Estimated by a model fitted to DFT

With ML-predicted r2SCAN+rVV10, we obtain for Pm-3m HoTl(110) on Pnma Nb2C(201) a work of interfacial separation of 3.12 J/m^2. Calculations on a pyrochlore La2Sn2O7(100)/cubic LiBr(100) stack with ML-predicted r2SCAN+rVV10 yield a work of interfacial separation of 0.58 J/m^2. With ML-predicted r2SCAN+rVV10, we obtain for a TiAl(101) coating on SrO(110) (remark: this method failed a lab check: a work of adhesion's change between two substrates) a work of separation (WoS) of 2.05 J/m^2. Calculations on a CsCl-type YAg(110)/rhombohedral MnTiO3(01-12) stack with ML-predicted r2SCAN+rVV10 (remark: this method failed a lab check: work of separation) yield a work of interfacial separation of 2.2 J/m^2. Calculations on a tetragonal PdHg(101)/tetragonal CsAgO(110) stack with ML-predicted r2SCAN+rVV10 (remark: this method failed a lab check: work of separation) yield a work of interfacial separation of 0.59 J/m^2. Calculations on an α-Th(111)/loellingite FeAs2(001) stack with ML-predicted r2SCAN+rVV10 (remark: this method failed a lab check: work of separation) yield a work of interfacial separation of 3.33 J/m^2. With ML-predicted r2SCAN+rVV10, we obtain for Fddd InOF(011) on R-3m RbLuS2(10-14) a work of interfacial separation of 0.79 J/m^2. Calculations on an orthorhombic Cu2GeTe3(010)/hexagonal Ti2InN(0001) stack with ML-predicted r2SCAN+rVV10 yield a work of interfacial separation of 2.59 J/m^2. Calculations on a cubic RhSi(100)/hexagonal Pt2Ge(10-11) stack with ML-predicted r2SCAN+rVV10 yield a work of interfacial separation of 3.03 J/m^2. Calculations on a NiAs-type RhTe(10-11)/orthorhombic V6Si5(010) stack with ML-predicted r2SCAN+rVV10 yield a work of interfacial separation of 3.32 J/m^2. Calculations on I41md NbAs(001) on P42/mnm TaO2(100) with ML-predicted r2SCAN+rVV10 yield a work of interfacial separation of 2.71 J/m^2. With ML-predicted r2SCAN+rVV10, we obtain for a face-centered cubic Pb(111)/tetragonal Ba2ZnN2(101) stack (remark: this method failed a lab check: work of separation) a work of interfacial separation of 0.8 J/m^2.